# Predictions of a model fitted to DFT (not simulated directly)

Within ML-r2SCAN, La2PtAu (Amm2, #38) is found to have an interband contribution to ε2 at 1.5 eV of 15.

Zr4BiSbAs2 (P-6m2, #187) was studied in ML-r2SCAN, where its interband contribution to ε2 at 1.5 eV equals 21.

Nb2NiTe6 (C2/m, #12) was studied in ML-r²SCAN+rVV10, where its interband contribution to ε2 at 1.5 eV equals 12.

Ca2RuZn2 (Cm, #8) was studied in ML-r2SCAN, where its interband contribution to ε2 at 1.5 eV equals 21.